crystal  symmetry  case  theory  remark  result
LiMgZnAlS4  Pc  -  ML-r²SCAN+rVV10  -  conduction-band effective mass 0.31 m_e
film of Hf3Si on a-ZrO2  -  -  ML-r²SCAN  a learned potential made the glass  rigid work of separation 3.91 J/m²
NbIr3 on GaSb(110)  -  -  ML-r²SCAN  -  interfacial energy per unit area (γ_int) 1.08 J/m²
P6_3/mmc indium monoselenide (0001)/C2/c yttrium orthosilicate (10-1) heterojunction  -  -  ML-r²SCAN+rVV10 with HSE06 band edges  -  valence band offset of InSe with respect to Y2SiO5 2.12 eV
HgSc2Se4  Fd-3m  -  ML-r²SCAN+rVV10  -  shear modulus G 20.3 GPa
BaSrGa  P4/nmm  -  ML-r²SCAN  -  intraband plasma frequency 2.53 eV
plutonium ditelluride  Pbcn  -  ML-r²SCAN  -  shear modulus G 23.3 GPa
titanium  P6_3/mmc  Au at infinite dilution  ML-r²SCAN  -  solution energy relative to the elemental solute -0.86 eV
La2MnAlS6  P21/c  -  ML-r²SCAN  -  high-frequency dielectric constant ε∞ (r2SCAN) 9.6
PbZrxGe1−xO3 (x = 0.5)/Sr0.5Pb0.5Zr0.5Ti0.5O3 interface, pseudomorphic on PbTiO3(001)  -  -  an ML model of a dielectric-dependent hybrid+SOC  this method failed a lab check  valence band offset of PbZr0.5Ge0.5O3 with respect to Sr0.5Pb0.5Zr0.5Ti0.5O3 -0.17 eV
HAlO2  Pna2_1  -  ML-r²SCAN  -  static relative permittivity 5.78
amorphous Si85B12Cu3 oxynitride with 59% N  -  -  ML-r²SCAN with HSE06's shift  a learned potential made the glass; this method failed a lab check  estimated E_Tauc 4.60 eV
Cu2Al2Ge4O13  P2_1/m  -  ML-HSE06  -  high-frequency relative permittivity 3.01
C2/m CuAl(001) on Fd-3m silicon(100), fit 3  -  -  ML-r²SCAN+rVV10 with HSE06 band edges  this method failed a lab check  n-type Schottky barrier 0.56 eV
CoMnAsO6  C2/c  -  ML-r²SCAN+U  without LO-TO splitting  highest phonon wavenumber at q = 0 (without LO–TO splitting) 720 cm^-1
a-Si0.8Ta0.2O2.1/indium arsenide interface  -  -  ML-r²SCAN with hybrid band edges  a learned potential made the glass; this method failed a lab check  conduction band offset of Si0.8Ta0.2O2.1 with respect to InAs 4.06 eV